Predictions of a model fitted to DFT for known or invented materials (not calculations):

Calculations on Sr2CuAsTe [P63/mmc] (at T = 300 K) with ML-DFT-r2SCAN yield an isotopically pure lattice thermal conductivity of 3.3 W/(m K). Calculations on Te51Ge41As8 glass with ML-r2SCAN+rVV10 (remark: a learned potential made the glass) yield a density of 5.42 g/cm³.